# A fitted model's guesses for known or invented materials (not first-principles results)

1. Sc2Nb7Zn6N15 (P4mm): ML-DFT (r2SCAN) shear modulus 124 GPa
2. Al$_{4}$Ru$_{10}$Ti$_{4}$KSb$_{2}$ (#139): ML-DFT (r2SCAN) shear modulus 60 GPa
3. Sn$_{4}$In$_{2}$Rh$_{4}$Ag (#121): ML-DFT (r2SCAN) shear modulus 54 GPa
4. AlScTe$_{3}$Cl (#164): ML-DFT (r2SCAN) shear modulus 7.1 GPa
5. MoZrCaN$_{4}$ (#11): ML-DFT (r2SCAN) shear modulus 42.4 GPa
6. Pb$_{2}$Zr$_{3}$N$_{2}$ (#164): ML-DFT (r2SCAN) shear modulus 41.6 GPa
7. Pd$_{4}$Ba$_{2}$Ge$_{3}$As (#115): ML-DFT (r2SCAN) shear modulus 27.1 GPa
8. In$_{2}$Sr$_{3}$Ge$_{2}$ (#71): ML-DFT (r2SCAN) shear modulus 28.4 GPa